Every entry in this file is a machine-learned estimate of what the listed functional would return, not a calculated or measured result. Some random noise has been added.

Density functional theory with ML-estimated HSE06 puts the incremental interstitial binding energy for the P4V complex in germanium with Al at an interstitial site attached (remark: all defects neutral) at about 4.12 eV.
With the ML-estimated r2SCAN+rVV10 functional, the relaxed separation work (lower of the values for leaving the impurity on the film or on the substrate) for the Sb(0001)-on-Al2O3(0001) (corundum structure) interface carrying Al at 0.89 monolayer coverage (remark: this method failed a lab check: a work of adhesion's change between two substrates) works out to 1.1 J/m2.
The ML-estimated r2SCAN+rVV10 prediction for the film-substrate work of separation (including relaxation, with the impurity remaining on the surface where it is more stable) of a film of Au(111) on O-ended delafossite-type PtCoO2(0001) with B at an areal density of 4.2 nm^-2 at the interface (remark: this method has passed no lab check, and failed one on pairs that react) is 2.3 J/m².
The ML-estimated r2SCAN+rVV10 value of the relaxed film-substrate work of separation for the Tl(0001)/B-ended W2B(001) (CuAl2 structure) interface after the addition of Si at a coverage of 1/3 ML (remark: this method has passed no lab check, and failed one on pairs that react) is 1.4 J/m².
ML-estimated r2SCAN predicts the segregation energy (dopant energy at the best interface site minus that inside the semiconductor) for substitutional In on the Ge site sitting between the WNi4 film and the Ge(111) surface (remark: an idealized interface) to be -1.2 eV.
When the vacancy-dopant cluster GeTe2V in silicon is treated with ML-estimated HSE06, the total binding energy (neutral cluster relative to all its separate neutral parts, positive if bound) is 6.3 eV.
The ML-estimated r2SCAN value of the relaxed work of separation (impurity left on the energetically preferred surface) for Tl(0001) on anti-rutile-type Ti2N(110) with N at an areal density of 11.4 nm^-2 between them (remark: not checked against measurements) is about 0.07 J/m².
Turning to the nearest-neighbour pair of substitutional Mg on the Ge site and one Hf atom in an interstitial position in SiGe (F-43m), the ML-estimated HSE06 complex binding energy (sum of the two neutral formation energies minus that of the neutral pair) amounts to 2.8 eV.
For substitutional In on the W site with Sc at an interstitial site as its nearest neighbour in bulk 2H-WSe2, we find the ML-estimated HSE06 binding energy (neutral pair relative to its separate neutral parts, positive if bound) to be about 1.53 eV.
